Estimated by a model fitted to DFT

* diamond cubic Si, As in place of one Si atom beside Ag on the Si site: ML-predicted HSE06 (remark: shallow levels aren't counted) 0/-1 level below the conduction band minimum 0.31 eV
* rutile TiO2, nitrogen replacing an oxygen atom paired with a sodium atom at an interstitial site: ML-predicted HSE06 (remark: shallow levels aren't counted) +7/+6 thermodynamic level below the CBM 3 eV
* beta-Ga2O3 (space group C2/m), Ge on Ga's site next to Na on Ga's site: surrogate HSE06 (remark: shallow levels aren't counted) charge transition level (0/-1) below the conduction band minimum 3.15 eV
* β-Si3N4 (space group P63/m), one Zn atom in place of a host Si atom and the Mg_Si substitutional defect side by side: ML-predicted HSE06 (remark: shallow levels aren't counted) -3/-4 thermodynamic level below the CBM 2.79 eV
* alpha-Al2O3, vacancy on the Al sublattice in the first coordination shell of a vacant Al site: ML-HSE06 (remark: shallow levels aren't counted) energy of the +1/0 transition below the conduction band bottom 7.19 eV
* cubic Y2O3, P on Y's site next to Ta on Y's site: estimated HSE06 (remark: shallow levels aren't counted) +1/0 thermodynamic level below the CBM 1.42 eV
* 2H-WSe2 (space group P63/mmc), 1NN complex of Re on the W sublattice with the Mo_W substitutional defect: ML-predicted HSE06 (remark: shallow levels aren't counted) E_C − ε(0/-1) 0.01 eV
* zinc-blende GaAs, Se on As's site next to a vacancy of Ga: ML-predicted HSE06 (remark: shallow levels aren't counted) transition level below conduction band (-1/-2) 0.9 eV